Estimates from a network trained on simulations for real and hypothetical materials:

ML-r2SCAN predicts that Li2O2 [P-6] has a hole mass of 2.92 m_e.

ML-r2SCAN+rVV10 predicts that ZnGa(CN2)N [P2221] has a hole mass of 1.84 m_e.

ML-r2SCAN+rVV10 predicts that ZnN4H8Cl2 [C2/m, No. 12] has a hole mass of 2.45 m_e.

ML-r2SCAN+rVV10 predicts that C9H14Cl6N2O4 [P2_1, No. 4] has a hole mass of 12.1 m_e.

ML-r2SCAN+U gives the manganese chromium tin oxide MnCrSnO6 [P4_2nm, No. 102] a hole mass of 3.5 m_e.

ML-r2SCAN+U predicts that the nickel tin palladium fluoride NiSnPdF6 [P-1, No. 2] has a hole mass of 4.6 m_e.

ML-r2SCAN+rVV10 predicts that AsTeS2 [P1, No. 1] has a hole mass of 1.08 m_e.

ML-r2SCAN+rVV10 gives the potassium bismuth lead bromide KBiPbBr6 [P312, No. 149] a hole mass of 4.9 m_e.

ML-r2SCAN gives Na2Ca(O2)2 [I-42d] a hole mass of 7.3 m_e.

ML-r2SCAN+U+rVV10 predicts that the cesium thallium tungsten chloride CsTl2WCl8 [P2/m, No. 10] has a hole mass of 1.43 m_e.

ML-r2SCAN+rVV10 predicts that PdCd2Tl8Br4Cl12 [C2/m, No. 12] has a hole mass of 1.40 m_e.

ML-r2SCAN+rVV10 predicts that C7H6ClN5Zn [P21/c] has a hole mass of 10.1 m_e.